Estimates, from a fitted model

ML-estimated formation enthalpy [eV atom⁻¹]
SnCs<sub>2</sub>I<sub>4</sub>: -1.22
HoSeAg<sub>2</sub>: -0.84
Zn<sub>4</sub>Dy: -0.37
Fe<sub>2</sub>Sr<sub>3</sub>Rb<sub>3</sub>O<sub>13</sub>: -1.84
PbAl<sub>2</sub>MgScF<sub>15</sub>: -3.49
C<sub>6</sub>Cl<sub>4</sub>Se<sub>2</sub>: 0.07
IrInS<sub>3</sub>: -0.61
BaPtO3: -1.79